Surrogate-model predictions

crystal	space group	system	theory	remark	result
monoclinic HfO2	P21/c	one Al atom in place of a host Hf atom and one O atom in an interstitial position side by side	ML-estimated HSE06	shallow levels aren't counted	transition level above valence band (+1/0) 1.38 eV
α-Al2O3	-	Sc_Al-O_i pair	ML-predicted HSE06	shallow levels aren't counted	+2/+1 ionization level above the VBM 0.21 eV
beta-SiC	-	one Mg atom in place of a host Si atom immediately neighbouring B at a site normally held by C	ML-HSE06	shallow levels aren't counted	+2/+1 thermodynamic level (from VBM) 0.1 eV